Estimates, from a fitted model

Columns: ML-estimated highest phonon frequency [meV]; ML-estimated mean atomic volume [Å³]
Cs2GeBr6 29.5 34.2
Sr<sub>2</sub>Fe<sub>0.46</sub>Ni<sub>0.54</sub>TeO<sub>6</sub> 94.0 12.46
LuN<sub>2</sub> 137 11.23
Cu3O12Si4Sr 131 11.81
CeSb<sub>4</sub>Si<sub>12</sub> 56.4 21.6
F<sub>6</sub>H<sub>8</sub>N<sub>2</sub>Pt 326 8.85
K3NbSe4 38.8 32.5
CaIr<sub>0.8</sub>Pt<sub>0.2</sub>O<sub>3</sub> 85.0 11.51
Al<sub>0.01</sub>Ga<sub>1.99</sub>O<sub>3</sub> 94.8 10.40
K0.92Cs0.08Br 15.5 37.1
NaB2Ag 149 14.57
Co<sub>2</sub>In<sub>4</sub>O<sub>10</sub>Si 105 11.85
HoO4Zn2 81.1 12.61
HLuSiSr 113 21.2
GaNbO<sub>8</sub>Sr<sub>4</sub> 92.6 13.97
CNNiS 265 14.65